None of the values below was calculated or measured; each is a machine-learned estimate of what the named method would yield. Some random noise has been added.

For the binding energy (positive if they attract) (between neutral defects) for a complex of substitutional Na on the Ge site and an interstitial vanadium atom in zinc-blende Si0.5Ge0.5 (compositionally ordered alloy), the ML-predicted HSE06 value is about 2.75 eV.
In the case of Cu(111) in contact with rutile-type TiO2(110) across an interface containing C at 9.1 atoms per nm² (remark: not checked against measurements), the relaxed work of separation from ML-predicted r2SCAN is 0.9 J m-2.
Using ML-predicted r2SCAN, we find that the film-substrate work of separation (including relaxation, with the impurity remaining on the surface where it is more stable) for the Ru(0001)/tungsten carbide-type TaN(10-10) stack with 4.7 Ti atoms per square nanometre between the layers (remark: not checked against measurements) is 2.4 J m-2.
Question: For Ga on Hf's site next to Si on Hf's site in HfZrO4 (Pc, an ordered alloy), what is the binding energy (positive if they attract) (between neutral defects) in ML-predicted HSE06? Answer: 1.0 eV.
This section concerns an extra Zn atom between lattice sites at the interface of Si(001) with an overlayer of CaPb3 (remark: an idealized interface), whose dopant segregation energy (best interface site relative to the semiconductor interior, negative if the interface is preferred) in ML-predicted r2SCAN is -2.16 eV.
Estimated interface segregation energy (lowest-energy interface site minus semiconductor bulk site) for B on the Si sublattice sitting between the Re film and the SiGe(110) surface (remark: an idealized interface) (ML-predicted r2SCAN): about -1.27 eV.
The entry for Al3Sc(111)/TaSi2(0001) with Mg at a dose of 7.6e14 cm^-2 between film and substrate (remark: not checked against measurements) records the ML-predicted r2SCAN work of adhesion (energy per area to part the interface into relaxed surfaces, leaving the impurity where the energy is lower) as 1.58 J m-2.
Next is Bi(0001) deposited over 6.0 atoms/nm² of Ti on ZnO(10-10) (remark: not checked against measurements), where ML-predicted r2SCAN puts the relaxed work of separation at about 1.43 J m-2.
Evaluating the pairing energy for neutral pair from neutral constituents (positive = bound) for an As$_{\mathrm{Si}}$-Sr$_{\mathrm{Si}}$ pair in zinc blende SiGe (atomically ordered alloy) with ML-predicted HSE06 gives 1.5 eV.
